Rough figures, taken from calculations and perturbed at random

Formula & Space group & System & Functional & Remark & Result \\
\hline
monoclinic HfO2 & - & C on O's site next to N on O's site & approximate HSE06 & a level of C_O–N_O may be missing & thermodynamic +3/+2 level above the valence band 3.29 eV \\
wurtzite AlN & - & vacancy on the nitrogen site beside beryllium replacing an aluminum atom & approximate HSE06 & at or just beyond a band edge in HSE06 & thermodynamic charge transition level (-1/-2) from the valence band 5.65 eV \\
4H-SiC & - & C vacancy immediately neighbouring the B-on-Si substitution & approximate HSE06 & - & +1/0 thermodynamic level (from VBM) 1.77 eV \\
HfZrO4 & Pc & nearest-neighbor pair of Y replacing a Zr atom and a Ta atom occupying a Hf site, an ordered alloy & approximate HSE06 & some electrons of Ta_Hf–Y_Zr(-3) may be the host's own & energy of the -1/-3 transition above the valence band top 5.38 eV \\
wurtzite GaN & P63mc & extra, interstitial fluorine atom beside indium on the gallium site & approximate HSE06 & In_Ga–F_i(+1) is lower with its parts further apart; In_Ga–F_i can rearrange into a lower defect; the host may rearrange around In_Ga–F_i(+1) & +1/-1 charge-state transition energy above the VBM 0.35 eV \\